Surrogate-model predictions

When a complex of Sc in place of one Zr atom and a Zr_i interstitial in Hf0.5Zr0.5O2 in hafnia's polar orthorhombic form, with Hf and Zr in alternate (001) planes is calculated with estimated HSE06, the complex binding energy for total charge -2 is 0.19 eV.

We ran ML-HSE06 on Sr on Ga's site next to Zn on Ga's site in zinc-blende GaP and found that its binding energy in the neutral charge state is 0.59 eV.

When Ge on the Si site next to I on the C site in 4H-SiC is calculated with ML-predicted HSE06, the binding energy (positive if they attract) (between neutral defects) is 0.01 eV.

We ran ML-estimated HSE06 on a nearest-neighbor pair of a Cr_i interstitial and interstitial Cr in θ-Al2O3 and found that its fixed-charge binding energy (q = +1) is 1.03 eV.

We ran ML-predicted HSE06 on the Na_Sr-Y_Ti complex in tetragonal SrTiO3 and found that its fixed-charge binding energy for Na_Sr(-1) + Y_Ti(-1) → Na_Sr–Y_Ti(-2) is -0.12 eV.

When the first-neighbour pair formed by one Ta atom in place of a host Sc atom and one Cr atom in an interstitial position in cubic Sc2O3 (Ia-3) is calculated with surrogate HSE06, the binding energy associated with Ta_Sc(-1) + Cr_i(-1) → Ta_Sc–Cr_i(-2) is 1.23 eV.

We ran ML-predicted HSE06 on substitutional Ge on the Y site adjacent to the K interstitial in cubic Y2O3 and found that its defect-pair binding energy for Ge_Y(-3) + K_i(+1) → Ge_Y–K_i(-2) is 1.62 eV.

We ran ML-estimated HSE06 on the Ge_C-H_C complex in diamond and found that its binding energy for all-neutral constituents is 3.64 eV.

When Ag at a Ga site paired with Si substituting for In in InGaZnO4 (P2/m) (an ordered alloy) is calculated with surrogate HSE06, the binding energy (positive if they attract) (Ag_Ga(0) + Si_In(+1) → Ag_Ga–Si_In(+1)) is 0.58 eV.

We ran ML-estimated HSE06 on a complex of Al substituting for Ga and Ga on the Sb site in zinc-blende GaSb and found that its binding energy associated with Al_Ga(0) + Ga_Sb(0) → Al_Ga–Ga_Sb(0) is 0.23 eV.

We ran ML-HSE06 on the Se_Si-Fe_i complex in diamond cubic Si and found that its binding energy of the complex formed via Se_Si(+1) + Fe_i(+1) → Se_Si–Fe_i(+2) is 0.16 eV.

We ran ML-estimated HSE06 on the 1NN complex of Li substituting for Ga with the Fe_i defect in beta-Ga2O3 (C2/m) and found that its charge-neutral pair binding energy is 5.6 eV.

We ran ML-estimated HSE06 on the first-neighbour pair formed by a single Lu atom replacing Hf and Lu at a site normally held by Hf in HfO2 (Pca21) and found that its binding energy for E_F pinned at the host's own trapped hole's level is 0.69 eV.

We ran estimated HSE06 on a nearest-neighbor pair of P on the O site and As substituting for O in zincite (ZnO) and found that its charge-neutral pair binding energy is 1.43 eV.

When the La_Zr substitutional defect in the first coordination shell of the Ba-on-Zr substitution in monoclinic ZrO2 is calculated with estimated HSE06, the stabilization energy of the pair in Ba_Zr(0) + La_Zr(-1) → Ba_Zr–La_Zr(-1) is 0.48 eV.

When interstitial C beside Te on the N site in beta-Si3N4 is calculated with estimated HSE06, the charge-conserving binding energy for Te_N(+1) + C_i(+2) → Te_N–C_i(+3) is -0.74 eV.

When one Zr atom in place of a host Mo atom next to B on the Mo sublattice in bulk 2H-MoS2 is calculated with surrogate HSE06, the binding energy for E_F pinned at the conduction band's bottom is -1.41 eV.

When the Lu_In-Si_In pair in cubic In2O3 is calculated with surrogate HSE06, the binding energy of the pair in charge state +1 is 0.16 eV.

When the P-on-La substitution as a nearest neighbour of the La monovacancy in hexagonal La2O3 is calculated with surrogate HSE06, the binding energy (positive if they attract) (P_La(-3) + v_La(-3) → P_La–v_La(-6)) is -0.82 eV.

We ran ML-HSE06 on the P_Si substitutional defect paired with one As atom in place of a host O atom at nearest-neighbour distance in α-quartz SiO2 and found that its binding energy associated with As_O(-1) + P_Si(-1) → As_O–P_Si(-2) is 0.9 eV.

We ran ML-HSE06 on a complex of B on the Si sublattice and substitutional Se on the Si site at nearest-neighbour separation in SiGe, ordered as zinc blende (the real alloy is random) and found that its binding energy (positive if they attract) (Fermi level at mid-gap) is 0.48 eV.

We ran ML-estimated HSE06 on a vacancy of N next to interstitial Cu in wurtzite GaN and found that its binding energy (positive if they attract) (Fermi level at the conduction band's bottom) is 2.21 eV.

We ran surrogate HSE06 on Mg on Al's site next to P on N's site in wurtzite AlN (P63mc) and found that its association energy for Mg_Al(0) + P_N(+1) → Mg_Al–P_N(+1) is 1.42 eV.

When Fe on the Si sublattice immediately neighbouring a single Mg atom replacing Si in orthorhombic Si2N2O is calculated with surrogate HSE06, the binding energy (positive if they attract) (between neutral defects) is 1.05 eV.